Machine-learning estimates, not calculations

[estimated r2SCAN+rVV10] Ni2In3 (0001) (P-3m1) deposited on AuSn (0001) (P6_3/mmc): work of separation W_sep = 2.88 J m-2
[estimated r2SCAN+rVV10] Pnma Ir2Si(010) on I41/a BaMoO4(001) (remark: this method failed a lab check: work of separation): work of separation W_sep = 0.79 J m-2